CrP5O15 (P2_1/m) by ML-r2SCAN+U -> hole mass 9.8 m_e